Rough figures, taken from calculations and perturbed at random

formula, symmetry, case, theory, remark, result
baddeleyite-type hafnium oxide, -, Ca–Nb defect pair (Ca(Hf)–Nb(Hf)), approximate HSE06, the host may rearrange around Ca_Hf(0), association energy for neutral defects (positive = bound) 2.6 eV
4H-silicon carbide, -, B–vacancy defect pair (B(C)–V(Si)), approximate HSE06, B_C–v_Si can rearrange into a lower defect; v_Si can rearrange into a lower defect, association energy for (B(C)–V(Si)) (q = +3) from B(C) (q = +1) + V(Si) (q = 0) + 2 h⁺ (positive = bound) 3 eV
tetragonal rutile tin dioxide, -, Al–Nb defect pair (Al(Sn)–Nb(Sn)), approximate HSE06, -, association energy for (Al(Sn)–Nb(Sn)) (q = +1) from Al(Sn) (q = 0) + Nb(Sn) (q = +1) (positive = bound) 0.37 eV
theta-alumina, C2/m, Hf–Hf defect pair (Hf(Al)–Hf(Al)), approximate HSE06, -, association energy for (Hf(Al)–Hf(Al)) (q = +1) from Hf(Al) (q = 0) + Hf(Al) (q = +1) (positive = bound) 0.55 eV
diamond cubic silicon, Fd-3m, Au–In defect pair (Au(Si)–In(Si)), approximate HSE06, -, association energy for neutral defects (positive = bound) 1.52 eV
germanium-I, -, Al–N defect pair (Al(Ge)–N(Ge)), approximate HSE06, -, association energy for (Al(Ge)–N(Ge)) (q = 0) from Al(Ge) (q = -1) + N(Ge) (q = +1) (positive = bound) 1.54 eV
h-boron nitride, -, Al–B defect pair (Al(B)–B(N)), approximate HSE06, Al_B–B_N(+3) may not be converged; B_N(+1) may not be converged, association energy for (Al(B)–B(N)) (q = +3) from Al(B) (q = 0) + B(N) (q = +1) + 2 h⁺ (positive = bound) 3.55 eV
wurtzite gallium nitride, -, B–N defect pair (B(Ga)–N(i)), approximate HSE06, -, association energy for (B(Ga)–N(i)) (q = -1) from B(Ga) (q = 0) + N(i) (q = -1) (positive = bound) 1.23 eV
wurtzite aluminum nitride, P6_3mc, O–Zn defect pair (O(N)–Zn(Al)), approximate HSE06, -, association energy for (O(N)–Zn(Al)) (q = 0) from O(N) (q = +1) + Zn(Al) (q = -1) (positive = bound) 1.06 eV
monoclinic gallium oxide, -, In–N defect pair (In(Ga)–N(O)), approximate HSE06, In_Ga–N_O(+5) can rearrange into a lower defect; the host may rearrange around In_Ga–N_O(+5); In_Ga–N_O(+5) may not be converged, association energy for Fermi level at the host's own trapped hole's level (positive = bound) -1.47 eV